Estimates for ideal, clean interfaces

estimated r2SCAN+rVV10 predicts that hexagonal WSe2 (0001) covered by L10 MnPt (001) (remark: this method failed a lab check: work of separation) has a W_sep of 1.1 J/m^2.
estimated r2SCAN+rVV10 gives L12 Ni3Si (100) covered by tetragonal HfSiS (001) a W_sep of 2.5 J/m^2.
estimated r2SCAN+rVV10 gives cubic Mo3Si (110) covered by fcc Pt (100) a W_sep of 5.5 J/m^2.
estimated r2SCAN+rVV10 predicts that cubic HfRu (111) covered by cubic Ba3SnO (100) has a W_sep of 2.5 J/m^2.
estimated r2SCAN+rVV10 predicts that zircon-type HfSiO4 (101) covered by tetragonal Zr2Si (101) (remark: this method failed a lab check: work of separation) has a W_sep of 2.4 J/m^2.
estimated r2SCAN+rVV10 predicts that cubic AlP (100) covered by cubic LaRu2 (100) (remark: this method failed a lab check: work of separation) has a W_sep of 3.6 J/m^2.
estimated r2SCAN+rVV10 gives hexagonal PrBr3 (10-10) covered by fcc Ac (111) (remark: this method failed a lab check: work of separation) a W_sep of 0.6 J/m^2.
estimated r2SCAN+rVV10 predicts that cubic C (100) covered by δ-UO3 (100) has a W_sep of 2.6 J/m^2.
estimated r2SCAN+rVV10 predicts that orthorhombic Mo2C (010) covered by hexagonal Ta3AlC2 (0001) has a W_sep of 5.3 J/m^2.
estimated r2SCAN+rVV10 predicts that Fm-3m Rb2S(111) on I4/mmm Sr2ZnN2(001) has a W_sep of 0.2 J/m^2.
estimated r2SCAN+rVV10 gives hexagonal VB2 (10-12) covered by tetragonal Sr2Nb5O9 (001) a W_sep of 2.9 J/m^2.
estimated r2SCAN+rVV10 predicts that P-3m1 HfTe2(0001) on P63/mmc PtSn(10-10) has a W_sep of 0.5 J/m^2.
estimated r2SCAN+rVV10 predicts that tetragonal Cu2CdSnS4 (001) covered by cubic SrTiO3 (100) has a W_sep of 0.8 J/m^2.
estimated r2SCAN+rVV10 predicts that Pnma Pt2Ge3(100) on I41/amd TbVO4(110) (remark: this method failed a lab check: work of separation) has a W_sep of 1 J/m^2.
estimated r2SCAN+rVV10 gives rhombohedral AlF3 (01-12) covered by hexagonal TiSe (10-10) (remark: this method failed a lab check: work of separation) a W_sep of 0.6 J/m^2.
estimated r2SCAN+rVV10 predicts that bcc Li (100) covered by tetragonal Nb5Ge3 (211) has a W_sep of 1.9 J/m^2.